Compound; Space group; Case; Theory; Remark; Result
Fe-Ti-B amorphous alloy (15 at.% Ti and 14 at.% B, balance Fe); -; -; ML-r2SCAN meta-GGA; a learned potential made the glass; formation energy 0.01 eV/atom
In2SnS3; P-1; neutral S vacancy, S-rich; ML-r2SCAN+rVV10; -; defect formation energy 2.03 eV
Cu2CdSiTe2S2; Fmm2; Cu vacancy; ML-r2SCAN+rVV10 with HSE06 band edges; further charges may be stable; transition level above valence band (0/-1) 0.03 eV
Ag(111) on orthorhombic perovskite-type CaTiO3(100); -; -; ML-r2SCAN+rVV10 with HSE06 band edges; -; electron barrier 0.29 eV
CaIn16Ir4Au3; No. 216; -; ML-r2SCAN meta-GGA; -; plasma frequency 3.23 eV
amorphous As55Te45; -; -; ML-r2SCAN with HSE06's shift; "a learned potential made the glass; this method failed a lab check"; predicted Tauc gap 0.68 eV
Ga5Co3NiRh6W2; No. 12; -; ML-r2SCAN meta-GGA; -; bulk modulus 225 GPa
KYPd6Se8; No. 200; neutral vacant Se site, Se-rich; ML-r2SCAN meta-GGA; -; defect formation energy 2.51 eV
Ce4N3; P1; -; ML-r2SCAN meta-GGA; -; energy of formation -1.39 eV/atom
Ru3Rh in contact with HfSiO4, with 7 interfacial O atoms per nm²; -; -; ML-r2SCAN meta-GGA; "a learned potential made the glass; this method failed a lab check"; effective work function 5.95 eV
a-SiTiON (23.5 at.% Si, 12.6 at.% Ti, 47.3 at.% O and 16.6 at.% N); -; -; ML-HSE06 hybrid DFT; a learned potential made the glass; predicted gap with tail states 3.10 eV
copper metavanadate (CuV2O6); No. 55; -; ML-r2SCAN+U; without LO-TO splitting; top optical phonon 990 cm-1
a-Te-Ge-In (44 at.% Ge and 9 at.% In, balance Te); -; -; ML-r2SCAN with HSE06's shift; "a learned potential made the glass; this method failed a lab check"; predicted Tauc gap 0.34 eV
Y2Au; No. 62; -; ML-r2SCAN meta-GGA; -; shear modulus 25.5 GPa
BaSr2AlO4F; No. 140; substitutional N on the O site; ML-HSE06 hybrid DFT; further charges may be stable; transition level above valence band (0/-1) 2.66 eV
Zr3Al in contact with HfO2; -; -; ML-r2SCAN meta-GGA; "a learned potential made the glass; this method failed a lab check"; effective work function 3.50 eV